Machine-learning estimates, not calculations

ML-predicted r2SCAN+rVV10 predicts that Si3Ge (112) [diamond structure (110)] covered by Cu15Si4 (110) (remark: this method failed a lab check: work of separation) has a separation work of 2.54 J/m^2.